# Output of a DFT surrogate for known or invented materials (not calculations)

## barium orthotitanate (10$\bar{1}$) deposited on silica(001) (P4$_3$2$_1$2)
ML-r2SCAN+rVV10 with HSE06 band edges results
valence-band edge of the film above that of the substrate: 1.91 eV

## Cs4KNaFe2F12 [R-3m], Cs and K on each other's sites, charge: 0
ML-r2SCAN+U results
energy required to interchange two atoms on nearby lattice sites: 1.19 eV